# Machine-learning estimates for materials that may not exist (not simulated directly)

With ML-DFT (r2SCAN), we obtain for TiCa2Si3O10 (space group R-3) a shear modulus of 63 GPa.